1. Nb(110) [Im-3m] on a V2C(110) [Pbcn] substrate: ML-r2SCAN+rVV10 Φ(Nb) − Φ(V2C) 1.0 eV
2. NiSi2(111) [Fm-3m] on a ZrSi2(021) [Cmcm] substrate, lattice match 4: ML-r2SCAN+rVV10 Φ(NiSi2) − Φ(ZrSi2) -0.2 eV
3. LaPb3(100) [Pm-3m] on a TaRu(111) [P4/mmm] substrate: ML-r2SCAN+rVV10 Φ(LaPb3) − Φ(TaRu) -0.8 eV
4. Pm-3m PrMg(100) on Pm-3m SmRh(110): ML-r2SCAN+rVV10 Φ(PrMg) − Φ(SmRh) -0.7 eV
5. MoN(11-20) [P63mc] on a TiSi2(001) [Fddd] substrate: ML-r2SCAN+rVV10 Φ(MoN) − Φ(TiSi2) 0.5 eV
6. V(110) [Im-3m] on a PtGe2(101) [Pnnm] substrate, lattice match 2: ML-r2SCAN+rVV10 Φ(V) − Φ(PtGe2) 0.4 eV
7. Fm-3m Pd(111) on Fm-3m NiSi2(110): ML-r2SCAN+rVV10 Φ(Pd) − Φ(NiSi2) 0.6 eV
8. Y2C(0001) [R-3m] on a Mg(0001) [P63/mmc] substrate: ML-r2SCAN+rVV10 Φ(Y2C) − Φ(Mg) 0.2 eV
9. Pt(100) [Fm-3m] on a LaSb(100) [Fm-3m] substrate: ML-r2SCAN+rVV10 Φ(Pt) − Φ(LaSb) 2.0 eV
10. YCu5(10-10) [P6/mmm] on a ZrRu(110) [Pm-3m] substrate: ML-r2SCAN+rVV10 Φ(YCu5) − Φ(ZrRu) -0.3 eV
11. R-3m Bi3Se4(0001) on Pnma Ru2Si(010): ML-r2SCAN+rVV10 Φ(Bi3Se4) − Φ(Ru2Si) -0.2 eV
12. Ho(10-10) [P63/mmc] on a TaTe2(20-1) [C2/m] substrate: ML-r2SCAN+rVV10 Φ(Ho) − Φ(TaTe2) -1.5 eV